# Predictions of a model fitted to DFT for known or invented materials (not first-principles results)

According to ML-r2SCAN on a learned potential's paths, Zn migration by the vacancy mechanism in Ca3Mg2Zn [Cmcm] (path: the easiest) has a migration energy ΔE_m of 1.00 eV.
According to ML-HSE06 + spin-orbit coupling, the InGaAs (In fraction 0.375)/GaAs heterojunction (substrate: In0.0625Ga0.9375As(001)) (remark: this method failed a lab check) has a conduction band lineup (GaAs measured from In0.375Ga0.625As) of 0.32 eV.
At the ML-DFT (r2SCAN) level, the tetragonal In2 Pd1 Pt2 Sb1 Zr3 (116) surface [I-4m2, no. 119] shows a surface energy σ of 1.71 J/m².
According to ML-r2SCAN+U, Ca3MoTi2O9 [P-3m1] (remark: without LO-TO splitting) has a highest-frequency Γ mode without LO–TO splitting of 833 cm-1.
At the ML-DFT (r2SCAN) level, monoclinic Ag1 La1 O6 Si2 [C2/c, no. 15] (remark: without LO-TO splitting) shows a highest-frequency Γ mode without LO–TO splitting of 1047 cm-1.
At the ML-DFT (PBEsol) level, the orthorhombic Mg1 Pd4 Te1 (013) surface [Amm2, no. 38] shows an E_vac − E_F of 4.55 eV.
According to ML-r2SCAN+rVV10, Re(0001) on LaAlO3(10−14) (rhombohedral perovskite structure) (remark: this method failed a lab check) has a separation work of 1.49 J/m².
At the ML-DFT (r2SCAN) level, LiZn2BiO4 [I-4] shows an electronic contribution to the dielectric constant from r2SCAN of 4.82.